ML estimates for real and hypothetical materials (not first-principles results).

Calculations on Ba$_{4}$Si$_{3}$Br$_{2}$ (space group Pbam) with ML-HSE yield an estimated electronic band gap of 0.00 eV.

With ML-HSE06 with spin–orbit coupling, we obtain for the AlP$_{0.25}$As$_{0.75}$/AlAs heterojunction, coherently strained to (110)-oriented GaAs (remark: this method failed a lab check) a CBM of AlAs relative to AlAs$_{0.75}$P$_{0.25}$ of 0.07 eV.

With ML-r²SCAN, we obtain for Sc2AgAl3 (space group Fmmm) a resistivity ρ at 300 K of 25.6 μΩ·cm.

With ML-r²SCAN, we obtain for Ru at infinite dilution in manganese (Mn) (space group I$\bar{4}$3m) an E$_{sol}$ relative to the pure solute element of -0.70 eV.